All results below come from a machine-learned surrogate that estimates what the named method would give; none is a calculation or measurement. Some random noise has been added.

Estimated binding energy for Cu at an interstitial site with an extra Na atom between lattice sites as its nearest neighbour in BeO (remark: all defects neutral) (ML-estimated HSE06): 1.9 eV.
[ML-estimated r2SCAN+rVV10] The interfacial work of separation (both surfaces relaxed, impurity retained by the one that binds it more strongly) for the Ta(110)-on-Ti-ended Ti2AlN(0001) (211 MAX structure) interface carrying 6.5e14 S atoms per square centimetre (remark: this method has passed no lab check, and failed one on pairs that react) is 2.8 J/m2.
[ML-estimated r2SCAN] The bulk-to-interface transfer energy (dopant energy at the best interface site minus that in the semiconductor) for an extra Pd atom between lattice sites located at the Ge(111)/Lu3Si5 boundary (remark: an idealized interface) is -2.5 eV.
For Si containing substitutional Ba on the Si site and Ni substituting for Si as nearest neighbours, the ML-estimated HSE06 neutral complex binding energy is 1.8 eV.
Modelling a layer of Al3Sc(111) on a substrate of TaN(001) (rock salt structure) with H at 0.25 monolayer coverage sandwiched between them (remark: this method has passed no lab check, and failed one on pairs that react) with ML-estimated r2SCAN+rVV10, one finds that the relaxed work of adhesion is 1.72 J/m2.
The relaxed work of separation (cost per unit area of detaching the film, with the impurity on the more favourable face) that ML-estimated r2SCAN+rVV10 assigns to Ta3N5(110) (pseudobrookite structure) covered first with C at 0.31 monolayer coverage and then with Ag(111) (remark: this method failed its lab check) is about 1.05 J/m2.
The short answer is that the ML-estimated HSE06 attachment energy (one extra neutral interstitial joining a neutral cluster, positive if bound) for interstitial Hf attached to the vacancy-centred Sb4V cluster in germanium is 1.3 eV.
